- La₆Al₄Zn₃Ga₃ in P6₃/mcm, no. 193: ML-r2SCAN predicted band gap E_g 0.00 eV